Estimated by a model fitted to DFT

{"formula": "fluorite CaF2", "case": "Hf(Ca) diffusing via V(Ca) carrying total charge 0", "xc": "surrogate r2SCAN", "migration barrier [eV]": 2.86}
{"formula": "wurtzite AlN", "case": "mobile interstitial Pd in charge state +1", "xc": "estimated r2SCAN", "migration barrier [eV]": 0.92}